- BaSr2Fe4Ru2As6 in I4/mmm, #139: ML-r²SCAN shear modulus 34.3 GPa